Every entry in this file is a machine-learned estimate of what the listed functional would return, not a calculated or measured result. Some random noise has been added.

The estimated HSE value of the trap binding energy (last interstitial only, all species neutral, positive if trapped) for molybdenum at an interstitial site attached to a vacancy whose nearest neighbours include two In in elemental silicon-I is 2.0 eV.
The table lists the estimated r²SCAN relaxed work of separation (cost per unit area of detaching the film, with the impurity on the more favourable face) for Mo(110) in contact with rock salt-structured CaO(110) across an interface containing 9.3e14 atoms/cm² of chlorine (remark: not checked against measurements) as about 0.5 J/m².
If estimated HSE is used for the zinc-strontium pair (Zn_Si–Sr_Si) in zinc blende SiGe (ordered alloy), the resulting binding energy of the complex (energy released on pairing) for neutral pair from neutral constituents is 0.8 eV.
Estimated r²SCAN separation energy per unit area (after relaxation, impurity kept on the side that minimizes the energy) for Nb(110) bonded to scheelite-structured LiYF4(101) with aluminum at a dose of 1.2e15 cm^-2 in between (remark: not checked against measurements): 0.69 J/m².
Applied to an interstitial hafnium atom at the interface of Si(001) with an overlayer of Ni2B (relaxed from COD 1511265) (remark: an idealized interface), estimated r²SCAN gives the energy of segregation (dopant at the optimal interface site minus dopant in the semiconductor) as -2.3 eV.
For interstitial chlorine at the interface between Hf5Si3 and Ge(111) (remark: an idealized interface), the estimated r²SCAN segregation energy (negative when the best interface site is more stable than a site inside the semiconductor) is about -3.9 eV.
Estimated r²SCAN | a single lithium interstitial at the boundary between Si(001) and a film of Ta0.7Ga0.3O2.2 (remark: an idealized interface; a learned potential made the glass) | minimum segregation energy (interface minus semiconductor interior, at the most favourable site) | -1.9 eV
The estimated HSE data give the association energy (neutral pair from neutral constituents, energy cost of separating the pair) for the C–S complex (C_i–S_N) in 2H-aluminium nitride as about 2.4 eV.
Based on estimated r²SCAN, the separation energy per unit area (after relaxation, impurity kept on the side that minimizes the energy) for Sn(100) deposited over phosphorus at 0.50 monolayer coverage on rock salt-structured SrO(110) (remark: not checked against measurements) is estimated at 0.8 J/m².
Based on estimated r²SCAN, the segregation energy per atom (most stable interface position minus a position inside the semiconductor) for indium substituting for Si located at the Si(001)/TiPt3 (relaxed from COD 1539263) boundary (remark: an idealized interface) is estimated at -0.8 eV.
The estimated HSE pairwise binding energy for a single chlorine adatom and the bismuth-on-Se substitution in adjacent positions in the 1L-MoSe2 lattice (remark: all defects neutral) is 1.1 eV.
As for O-site Cl neighboring Ga-site Zn in monoclinic Ga₂O₃, the complex binding energy for neutral defects (positive = bound) with estimated HSE comes out at about 4.3 eV.
[estimated HSE] The association energy for neutral defects (> 0 is attractive) for the F_Si–Pd_Ge center in zinc-blende SiGe (alloy in an ordered configuration) is 2.3 eV.
We report the estimated r²SCAN+rVV10 relaxed separation work (lower of the values for leaving the impurity on the film or on the substrate) for an interface holding an amount of oxygen equivalent to 1/2 ML between Ru(0001) and HfO2(111) (baddeleyite type) (remark: this method failed a lab check: a work of adhesion's change between two substrates) as 1.1 J/m².
In estimated HSE, the capture energy (drop in energy on adding one neutral interstitial to the neutral cluster) associated with a single N2V defect in diamond-cubic Ge (Fd-3m) after capturing one sulfur atom in an interstitial position is 4.11 eV.
Question: For the Au(111)/Ti-ended aluminium diboride-structured TiB2(0001) interface with 10.8 manganese atoms per square nanometre (remark: this method has passed no lab check, and failed one on pairs that react), what is the film-substrate work of separation (including relaxation, with the impurity remaining on the surface where it is more stable) in estimated r²SCAN+rVV10? Answer: 4.01 J/m².
With exchange and correlation described by estimated r²SCAN, the segregation energy (final minus initial energy as the dopant leaves the semiconductor interior for the best interface site) for substitutional boron at the interface of Hf2Cu on Si(110) (remark: an idealized interface) is -0.85 eV.
